Estimated by a model fitted to DFT

Compound & Theory & Remark & Work of separation W$_{sep}$ [J/m²] \\
\hline
NbAs(101)/Rb$_{2}$Te(111) stack & ML-r2SCAN+rVV10 & this method failed a lab check: work of separation & 0.28 \\
Fd-3m MgCu2(110) on I4/mmm Ca4Bi2O(001) & ML-r2SCAN+rVV10 & this method failed a lab check: work of separation & 1.31 \\
Cmcm Ta3N5(110) on R-3c Ga2O3(01-12) & ML-r2SCAN+rVV10 & - & 1.74 \\
hexagonal NbN(10$\bar{1}$0)/orthorhombic BaTiO$_{3}$(010) stack & ML-r2SCAN+rVV10 & this method failed a lab check: work of separation & 1.07 \\
BaO-terminated BaSnO$_{3}$(001) covered by Ag(111) & ML-r2SCAN+rVV10 & this method failed a lab check: a work of adhesion's change between two substrates & 0.57 \\
Bi(0001)/Co$_{2}$MnGe(110) stack & ML-r2SCAN+rVV10 & - & 1.26 \\
Fm-3m CdO(100) on P42/mnm SnO2(110) & ML-r2SCAN+rVV10 & - & 1.59 \\
Pm-3m TiIr3(100) on R-3m B6O(0001) & ML-r2SCAN+rVV10 & this method failed a lab check: work of separation & 4.57 \\
Im-3m Ta(110) on C2/c LaNbO4(110) & ML-r2SCAN+rVV10 & this method failed a lab check: work of separation & 1.32 \\
K(111)/MgB$_{4}$(100) stack & ML-r2SCAN+rVV10 & this method failed a lab check: work of separation & 0.96 \\
ZrSi(210) covered by RuAl(110) & ML-r2SCAN+rVV10 & this method has passed no lab check, and failed one on pairs that react & 3.67 \\
hexagonal Co(10$\bar{1}$0)/KCl(110) stack & ML-r2SCAN+rVV10 & this method failed a lab check: work of separation & 0.58 \\
SnSe$_{2}$(0001)/RbErO$_{2}$(10$\bar{1}$4) stack & ML-r2SCAN+rVV10 & - & 0.44 \\
Pd$_{7}$Se$_{2}$(001)/cubic PbTiO$_{3}$(110) stack & ML-r2SCAN+rVV10 & this method failed a lab check: work of separation & 1.08 \\
tetragonal GeO$_{2}$(110)/CuInS$_{2}$(101) stack & ML-r2SCAN+rVV10 & - & 1.08 \\
ZrB$_{2}$(10$\bar{1}$1)/Na$_{3}$OCl(100) stack & ML-r2SCAN+rVV10 & this method failed a lab check: work of separation & 1.5 \\